Machine-learning estimates, not calculations

Calculations on cubic MgAl2O4(110) deposited on cubic NaCl(100) with estimated r2SCAN+rVV10 yield an interface separation energy of 0.65 J/m^2. Calculations on orthorhombic In4Se3(010) deposited on rhombohedral RbLaS2(10-14) with estimated r2SCAN+rVV10 yield an interface separation energy of 0.26 J/m^2. With estimated r2SCAN+rVV10, we obtain for a film of CuZn(110) on TiO2(110) (rutile type) (remark: this method failed a lab check: a work of adhesion's change between two substrates) a work of interfacial separation per unit area of 1.12 J/m^2. With estimated r2SCAN+rVV10, we obtain for Fm-3m Au(111) on Pm-3m TmIn3(111) an interface separation energy of 2.25 J/m^2. With estimated r2SCAN+rVV10, we obtain for cubic ErSb(100) deposited on cubic PrB6(111) an interface separation energy of 1.07 J/m^2. Calculations on Pnma MoO3(100) on I41/a SrMoO4(001) with estimated r2SCAN+rVV10 yield an interface separation energy of 0.53 J/m^2. Calculations on Fm-3m Ni(100) on Pbca ZnSb(100) with estimated r2SCAN+rVV10 (remark: this method failed a lab check: work of separation) yield an interface separation energy of 2.81 J/m^2. Calculations on cubic GaAs(110) deposited on tetragonal Ba2ZnN2(001) with estimated r2SCAN+rVV10 yield an interface separation energy of 0.66 J/m^2. With estimated r2SCAN+rVV10, we obtain for cubic FeSi(110) deposited on tetragonal GeO2(110) an interface separation energy of 1.23 J/m^2. Calculations on cubic FeNi3(100) deposited on trigonal SnS2(0001) with estimated r2SCAN+rVV10 (remark: this method failed a lab check: work of separation) yield an interface separation energy of 2.78 J/m^2. Calculations on Im-3m K(100) on Fm-3m Pt(100) with estimated r2SCAN+rVV10 yield an interface separation energy of 1.99 J/m^2. Calculations on cubic TiRu(100) deposited on tetragonal SnO(001) with estimated r2SCAN+rVV10 (remark: this method failed a lab check: work of separation) yield an interface separation energy of 1.92 J/m^2. Calculations on fcc Pt(100) deposited on rhombohedral PdCoO2(01-12) with estimated r2SCAN+rVV10 yield an interface separation energy of 2.43 J/m^2. Calculations on δ-Ni2Si(001) deposited on cubic ScAl3(110) with estimated r2SCAN+rVV10 yield an interface separation energy of 3.54 J/m^2. Calculations on hexagonal GaN(10-10) deposited on orthorhombic Zn2SnO4(101) [spinel (111)] with estimated r2SCAN+rVV10 yield an interface separation energy of 2.17 J/m^2. With estimated r2SCAN+rVV10, we obtain for AlB2-type YSi2(10-10) deposited on β-Mo2N(100) an interface separation energy of 3.38 J/m^2. With estimated r2SCAN+rVV10, we obtain for monoclinic MoO2(010) deposited on cubic BaMoO3(110) an interface separation energy of 1.69 J/m^2. With estimated r2SCAN+rVV10, we obtain for hexagonal Hf(0001) deposited on delafossite PtCoO2(01-12) an interface separation energy of 4.68 J/m^2. Calculations on orthorhombic SrNbO3(010) deposited on α-NdB3O6(10-1) with estimated r2SCAN+rVV10 (remark: this method failed a lab check: work of separation) yield an interface separation energy of 1.47 J/m^2. With estimated r2SCAN+rVV10, we obtain for cubic RhSi(110) deposited on antiperovskite Ti3AlN(110) an interface separation energy of 4.41 J/m^2. Calculations on Fm-3m ScAs(100) on P63/mmc NiSb(10-11) with estimated r2SCAN+rVV10 yield an interface separation energy of 1.65 J/m^2. With estimated r2SCAN+rVV10, we obtain for a film of Al3Sc(111) on rock salt-structured SrO(110) (remark: this method failed a lab check: a work of adhesion's change between two substrates) a work of interfacial separation per unit area of 1.68 J/m^2. With estimated r2SCAN+rVV10, we obtain for Fm-3m HfB12(110) on Pm-3m TiRu(110) an interface separation energy of 5.27 J/m^2. With estimated r2SCAN+rVV10, we obtain for tetragonal CoPt(101) deposited on tetragonal Nb3B2(111) an interface separation energy of 4.6 J/m^2.